All values below are estimates from a machine-learned model of what the named method would give, not calculations or measurements. Some random noise has been added.

Within the estimated HSE06 approximation, the total neutral-cluster binding energy for a vacant site bordered by one Mg and three Sb in substitutional positions in silicon takes the value about 6.9 eV.
Going by estimated HSE06, the pair binding energy (neutral charge states, negative if unbound) for the Sn_Si substitutional defect and the Zn-on-Si substitution on neighbouring sites in SiGe (F-43m) should be 0.5 eV.
Property: pair binding energy (energy of the isolated neutral defects minus that of the neutral pair); system: a complex of a single Ge vacancy and the As-on-Si substitution at nearest-neighbour separation in SiGe, ordered as zinc blende (the real alloy is random); estimated HSE06 value: 1.8 eV.
Method: estimated HSE06; property: defect-pair binding energy (all species neutral, positive for attraction); structure: the Pt_Ge substitutional defect with the Mo-on-Ge substitution as its nearest neighbour in germanium; value: 0.5 eV.
According to estimated HSE06, the incremental interstitial binding energy for one Ti atom in an interstitial position added to a monovacancy with one Zn substituted in its first shell in Ge (Fd-3m) (remark: all defects neutral) equals about 2.8 eV.
Next is a cluster of one B and three Sb substituted next to a vacancy in silicon, where estimated HSE06 puts the total binding energy (energy released on assembling the neutral cluster from isolated neutral defects) at 5.6 eV.
